Calculated results with some random noise added

compound & system & theory & remark & result \\
\hline
alpha-Al2O3 & silicon substituting for aluminum paired with a Zn_Al substitution & approximate HSE06 & - & defect-pair binding energy for Si_Al(+1) + Zn_Al(+1) → Si_Al–Zn_Al(+2) -0.04 eV \\
rock-salt MgO & diffusing Au interstitials [+1] & approximate r2SCAN & - & energy barrier for diffusion (excluding formation) (in all three dimensions) 0.2 eV \\
zinc-blende GaAs & nearest-neighbor pair of Zn at a Ga site and substitutional Be on the Ga sublattice & approximate HSE06 & - & binding energy with the Fermi level at mid-gap -0.08 eV \\
alpha-quartz SiO2 & Al on Si's site next to Mg on Si's site & approximate HSE06 & Al_Si–Mg_Si(-3) may not be converged & binding energy of the complex formed via Al_Si(-1) + Mg_Si(-2) → Al_Si–Mg_Si(-3) -2.24 eV \\
2H-AlN & Sc_Al-Y_Al pair & approximate HSE06 & - & ε(0/-1) referenced to the valence band edge 5.23 eV \\
ferroelectric orthorhombic HfO2 & complex of N replacing an O atom and a vacancy on the O site & approximate HSE06 & a level of N_O–v_O may be missing & energy gain upon N_O(-1) + v_O(-2) → N_O–v_O(-3) -0.44 eV \\
4H-SiC & arsenic replacing a silicon atom paired with phosphorus on the carbon site & approximate HSE06 & As_Si–P_C(0) can rearrange into a lower defect & E_B (neutral) 0.29 eV \\
c-BN & H_i defect and the C-on-N substitution side by side & approximate HSE06 & - & pair binding energy for a Fermi level at the conduction band's bottom -0.78 eV \\